Estimates for ideal, clean interfaces

R-3m PdCoO2(0001) on P63/mmc K3P(10-10) | ML-predicted r²SCAN+rVV10 (remark: this method failed a lab check: work of separation) | W_sep: 1.96 J/m^2